# Estimates from a network trained on simulations for possibly hypothetical materials (not first-principles results)

Within ML-r²SCAN, Ag3PdTe2S2 in Cmm2 is found to have a cohesive energy with SOC of 2.96 eV atom⁻¹.
Ba$_8$PdNi$_3$ in #166 was studied in ML-r2SCAN+rVV10, where its cohesive energy with SOC equals 3.14 eV atom⁻¹.